Predictions of a model fitted to DFT (not simulated directly).

ML-r²SCAN run on Y5AlZn2 (P4/mmm), (110) surface finished: surface energy = 1.14 J/m²
ML-r²SCAN run on (11-2) MoZr5C4 surface (C2/m) finished: surface energy = 1.73 J/m²
ML-r²SCAN run on (0001) BaSi4Ga6 surface (P-6m2) finished: surface energy = 0.69 J/m²
ML-r²SCAN run on (112) PtScSr surface (Pnma) finished: surface energy = 0.79 J/m²
ML-r2SCAN+rVV10 run on BiGa3O6 (C2/m), (40-1) surface finished: surface energy = 0.92 J/m²
ML-r²SCAN run on (010) PdAlB surface (Fdd2) finished: surface energy = 1.52 J/m²
ML-r²SCAN run on (100) Fe2CuIr surface (Fm-3m) finished: surface energy = 2.35 J/m²
ML-r²SCAN run on (100) HfEu surface (Pm-3m) finished: surface energy = 0.83 J/m²
ML-r²SCAN run on Mg11Ge10 (I4/mmm), (112) surface finished: surface energy = 0.60 J/m²
ML-r²SCAN run on (010) C5H5AuClOP surface (Fdd2) finished: surface energy = 0.07 J/m²
ML-r2SCAN+rVV10 run on (100) PdCrSe5 surface (P21/m) finished: surface energy = 0.26 J/m²
ML-r²SCAN run on (40-1) Ni3Co2Ti4 surface (C2/m) finished: surface energy = 2.24 J/m²